Rough figures, taken from calculations and perturbed at random

aluminum nitride (AlN), carbon–vacancy complex (C_N–v_N); approximate HSE06 (remark: at or just beyond a band edge in HSE06); charge-state transition level (2-/3-) referenced to the VBM: 5.49 eV